These calculated values have been blurred a little, so none is exact

compound & space group & case & method & remark & result \\
\hline
monoclinic ZrO2 & - & Cl_O-V_Zr complex & approximate HSE06 & Cl_O–v_Zr can rearrange into a lower defect & thermodynamic charge transition level (-1/-3) from the valence band 2.24 eV \\
HfO2 & Pca21 & Al_Hf-Ta_Hf pair & approximate HSE06 & - & transition level above valence band (0/-1) 5.33 eV \\
cubic In2O3 & - & interstitial F immediately neighbouring interstitial F & approximate HSE06 & F_i–F_i(0) can rearrange into a lower defect; F_i–F_i can rearrange into a lower defect & transition level above valence band (0/-1) 0.93 eV \\
4H-SiC & P63mc & Al at a site normally held by Si paired with the Si vacancy at nearest-neighbour distance & approximate HSE06 & Al_Si–v_Si(-4) may not be converged; Al_Si–v_Si can rearrange into a lower defect & (-3/-4) level measured from the valence band maximum 3.14 eV \\
wurtzite GaN & P63mc & complex of a carbon atom occupying a nitrogen site and lithium on the gallium site & approximate HSE06 & C_N–Li_Ga can rearrange into a lower defect & ε(+1/-2) referenced to the valence band edge 2.02 eV \\
theta-Al2O3 & C2/m & Ga_Al-V_Al pair & approximate HSE06 & - & position of the -1/-2 level above the VBM 1.36 eV \\
bulk hexagonal BN & - & C on B's site & approximate HSE06 & - & transition level above valence band (+1/0) 2.99 eV \\
α-quartz SiO2 & P3221 & single Zr atom replacing Si directly beside the B_Si substitutional defect & approximate HSE06 & - & location of ε(0/-1) above the valence band edge 1.67 eV \\
zinc-blende GaAs & - & gallium replacing an arsenic atom paired with substitutional selenium on the arsenic sublattice & approximate HSE06 & - & ε(+1/0) above the valence band maximum -0.33 eV \\